Estimated by a model fitted to DFT

{"formula": "hexagonal GaN", "case": "complex of K substituting for Ga and interstitial Mn", "xc": "estimated HSE06", "complex binding energy for total charge 0 [eV]": 2.7}
{"formula": "rutile GeO2", "sg": "P42/mnm", "case": "Ga on O's site next to Sb on Ge's site", "xc": "ML-predicted HSE06", "neutral-state association energy [eV]": 1.89}
{"formula": "wurtzite AlN", "sg": "P63mc", "case": "one Sc atom in place of a host Al atom immediately neighbouring a single Sn atom replacing Al", "xc": "surrogate HSE06", "binding energy in the neutral charge state [eV]": 0.22}
{"formula": "zinc-blende AlAs", "case": "first-neighbour pair formed by As occupying one Al site and S at a site normally held by As", "xc": "estimated HSE06", "defect-pair binding energy for As_Al(0) + S_As(+1) + 2 e⁻ → As_Al–S_As(-1) [eV]": 1.06}
{"formula": "wurtzite ZnO", "case": "Mg occupying one Zn site paired with the Re_Zn substitutional defect at nearest-neighbour distance", "xc": "ML-HSE06", "pair binding energy for a Fermi level at the conduction band's bottom [eV]": 0.01}
{"formula": "BN", "sg": "F-43m", "case": "Na on the B site paired with a H interstitial", "xc": "ML-estimated HSE06", "pair binding energy for a Fermi level at the valence band's top [eV]": 1.86}
{"formula": "cubic ZnTe", "case": "interstitial H next to interstitial O", "xc": "estimated HSE06", "binding energy (positive if they attract) (H_i(-1) + O_i(0) → H_i–O_i(-1)) [eV]": 0.26}
{"formula": "C", "sg": "Fd-3m", "case": "O on C's site next to interstitial Li", "xc": "estimated HSE06", "binding energy associated with O_C(+1) + Li_i(+1) → O_C–Li_i(+2) [eV]": 0.23}
{"formula": "Hf0.5Zr0.5O2 in hafnia's polar orthorhombic form, with Hf and Zr in alternate (001) planes", "case": "nearest-neighbor pair of W in place of one Zr atom and Be on the Zr site", "xc": "estimated HSE06", "association energy for Be_Zr(-2) + W_Zr(-4) → Be_Zr–W_Zr(-6) [eV]": -0.62}
{"formula": "silicon", "case": "nearest-neighbor pair of a Li_i interstitial and selenium substituting for silicon", "xc": "ML-estimated HSE06", "reaction energy gain for Se_Si(0) + Li_i(+1) → Se_Si–Li_i(+1) [eV]": 0.49}
{"formula": "anatase TiO2", "sg": "I41/amd", "case": "nearest-neighbour configuration of the N_O substitutional defect and B occupying one Ti site", "xc": "surrogate HSE06", "binding energy (attraction positive) for B_Ti(-1) + N_O(+7) → B_Ti–N_O(+6) [eV]": 2.77}
{"formula": "alpha-Al2O3", "sg": "R-3c", "case": "Ge on Al's site next to interstitial Na", "xc": "ML-predicted HSE06", "neutral binding energy [eV]": 3.58}
{"formula": "cubic In2O3", "case": "single Nb atom replacing In in the first coordination shell of a single Mo atom replacing In", "xc": "estimated HSE06", "binding energy of the +5 complex [eV]": -1.69}
{"formula": "monoclinic ZrO2", "case": "N_O-Mn_i complex", "xc": "ML-estimated HSE06", "complex binding energy for total charge -1 [eV]": 0.2}
{"formula": "bulk 2H-WSe2", "case": "Ta_W-F_i complex", "xc": "surrogate HSE06", "energy gain upon Ta_W(-1) + F_i(-1) → Ta_W–F_i(-2) [eV]": -0.32}
{"formula": "HfO2", "sg": "Pca21", "case": "first-neighbour pair formed by substitutional Ti on the Hf site and B on the Hf sublattice", "xc": "estimated HSE06", "energy lowering upon pairing, B_Hf(-2) + Ti_Hf(-2) → B_Hf–Ti_Hf(-4) [eV]": -0.11}